Approximate values from a learned model for real and hypothetical materials (not calculations).

an ML model of a dielectric-dependent hybrid with spin–orbit coupling run on YₓBi₁₋ₓScO₃ (x = 0.5)/K₀.₅Na₀.₅Ta₀.₇₅Nb₀.₂₅O₃ heterojunction on a (001) PbSnO₃ substrate (remark: this method failed a lab check) finished: CBM of K₀.₅Na₀.₅Ta₀.₇₅Nb₀.₂₅O₃ relative to Y₀.₅Bi₀.₅ScO₃ = -1.31 eV